Rough figures, taken from calculations and perturbed at random.

If you need the hole barrier from P into HoN for Cmce P(010) on Fm-3m HoN(100) (remark: 4f levels left out), approximate r2SCAN+rVV10 with HSE06 band edges gives about 0.09 eV.
The short answer is that the approximate r²SCAN energy at the As site in bulk AlAs relative to the main interface site for Bi in place of As at the interface of AlAs on GaAs(001) (1.56×10¹⁴ per cm²) is about 0.36 eV.
In approximate r2SCAN with HSE06 band edges, the p-type SBH associated with a Nb₅Si₃ contact on In₂AsP(001) (remark: this method failed its lab check) is about 0.7 eV.
Modelling Mo migration by the interstitial mechanism in HfO2 (Pca21, polar orthorhombic, charge +2) (remark: If the spin changes on the way, to 2 unpaired electrons, the barrier in r2SCAN could be as low as 2.79 eV; If the spin changes on the way, to 2 unpaired electrons, the barrier in HSE06 could be as low as 2.98 eV) with approximate r²SCAN, one finds that the upper bound on the migration barrier in the (0 1 0) plane is about 3.38 eV.
Based on approximate r²SCAN, the lowest energy found at a separation of 4.02 Å relative to the nearest-neighbor pair (charge state +1) for the complex formed by a Zr substitutional on Hf and a F substitutional on O in ferroelectric orthorhombic HfO₂ is estimated at 0.05 eV.
The approximate r²SCAN data give the migration barrier in all three dimensions for interstitial Br diffusion in rock salt MgO (No. 225, charge state +1) (remark: The lowest form's or the saddle's largest moves, in the smaller cell and then in HSE06, add up to over 0.8 Å, so HSE06's value is less sure) as about 2.6 eV.
With exchange and correlation described by approximate r²SCAN, the lowest energy found at a separation of 3.89 Å relative to the nearest-neighbor pair (charge state -3) for B on Si's site next to Mg on Si's site in beta-Si3N4 (P63/m) is 0.0 eV.
For the complex formed by a Sc substitutional on Ti and a La substitutional on Sr in antiferrodistortive TiSrO₃ (remark: sensitive to the host's soft mode; the perfect host can distort, which the reference lacks), we find the approximate HSE binding energy ((La_{Sr}–Sc_{Ti})⁰ formed from La_{Sr}⁺¹ + Sc_{Ti}⁻¹, positive if bound) to be about -0.31 eV.
Density functional theory with approximate HSE06 with spin–orbit coupling puts the electron barrier from In₀.₁₈₇₅Al₀.₈₁₂₅As₀.₆₂₅Sb₀.₃₇₅ into InP for an In₀.₁₈₇₅Al₀.₈₁₂₅As₀.₆₂₅Sb₀.₃₇₅/InP heterostructure, coherently strained to (001)-oriented InP at about -0.6 eV.
Note on Al on Zr's site next to C on O's site in monoclinic ZrO2 (P21/c): binding energy ((Al_{Zr}–C_{O})⁺¹ formed from Al_{Zr}⁻¹ + C_{O}⁺², positive if bound) with approximate HSE is 2.40 eV.
Turning to Si0.03125Ge0.96875/AlP0.5625Sb0.4375 on MgS0.9375Se0.0625(110) (remark: this method failed a lab check: barrier for electrons), the approximate HSE06 with spin–orbit coupling electron barrier from Si₀.₀₃₁₂₅Ge₀.₉₆₈₇₅ into AlP₀.₅₆₂₅Sb₀.₄₃₇₅ amounts to -0.2 eV.
Approximate HSE puts the binding energy ((Ti_{Hf}–Hᵢ)⁺² formed from Ti_{Hf}⁺¹ + Hᵢ⁺¹, positive if bound) for the complex formed by an interstitial H atom and a Ti substitutional on Hf in ordered Hf₀.₅Zr₀.₅O₂ (No. 7, chemically ordered alloy) at 0.0 eV.
Next is Cd on Ga's site next to Li on Ga's site in wurtzite GaN (P63mc) (remark: the host may rearrange around Cd_Ga–Li_Ga(0)), where approximate HSE puts the metastable (-1/0) level's depth below the conduction band minimum at 2.08 eV.
